Compound, Symmetry, System, Theory, Remark, Result
TiTa on an amorphous Al2O3 substrate, -, -, ML-r²SCAN, a learned potential made the glass; this method failed a lab check, EWF 3.75 eV
KRbF2, No. 166, -, ML-r²SCAN, without LO-TO splitting, highest Γ-point phonon frequency 253 cm^-1
AlSiSnAs, No. 9, -, "ML-r²SCAN, quasi-harmonic to first order", -, mean linear thermal expansion coefficient at 300 K from r2SCAN 4.8 10⁻⁶/K
melt-quenched amorphous W-doped TeO2 (13 cation % W), -, -, ML-r²SCAN+rVV10, a learned potential made the glass, energy of formation ΔE_f -1.27 eV atom⁻¹
β-W (100) on HfS3 (001), -, -, ML-r²SCAN+rVV10, this method failed a lab check, work of separation per unit area 2.77 J m-2
Ba2OCN2, No. 166, V_O, ML-DD-RSH-CAM, further charges may be stable, transition level ε(1+/0) measured from the VBM 4.21 eV
Ca2PbZrO6, P21/c, (11-2) surface, ML-r²SCAN, -, E_vac − E_VBM 6.10 eV
amorphous As26Ge25S38Se11, -, -, ML-r²SCAN, a learned potential made the glass, static relative permittivity 9.9